Values estimated by a neural network for materials that may not exist (not first-principles results)

At the ML-r2SCAN with hybrid band edges level, amorphous B0.8Si0.2O1.37N0.15 on GaN (remark: a learned potential made the glass; this method failed a lab check) shows an electron barrier of 4.44 eV.
According to ML-r2SCAN with hybrid band edges, single-layer molybdenum disulfide with a Nb0.9Zr0.1O2.45 overlayer (remark: a learned potential made the glass; this method failed a lab check) has an electron barrier of 0.45 eV.